Estimates for ideal, clean interfaces

[estimated r2SCAN+rVV10] Pm3̄m Ti₃AlN(110) deposited on Pnma CaSnO₃(010) (remark: this method failed a lab check: work of separation): work of separation = 4.63 J/m^2
[estimated r2SCAN+rVV10] P6₃/mmc Tb(101̄1) deposited on Cmcm Zr₃AlN(021): work of separation = 2.94 J/m^2
[estimated r2SCAN+rVV10] Cmmm Ta5B6(010) on Pm-3m PdCu3(110): work of separation = 3.81 J/m^2
[estimated r2SCAN+rVV10] Cmcm BaPd(111) on R-3m Sr2NBr(10-11) (remark: this method failed a lab check: work of separation): work of separation = 0.51 J/m^2
[estimated r2SCAN+rVV10] Pm3̄m FeNi₃(111) deposited on R3̄ ZnPdF₆(0001) (remark: this method failed a lab check: work of separation): work of separation = 2.7 J/m^2
[estimated r2SCAN+rVV10] Fm-3m Pt(100) on Pnma YScO3(001) (remark: this method failed a lab check: work of separation): work of separation = 1.98 J/m^2
[estimated r2SCAN+rVV10] P6₃/mmc C(0001) deposited on Cmcm ScSi(001): work of separation = 0.42 J/m^2
[estimated r2SCAN+rVV10] P-3m1 TiTe2(0001) on Fm-3m Co2MnSi(111): work of separation = 2.38 J/m^2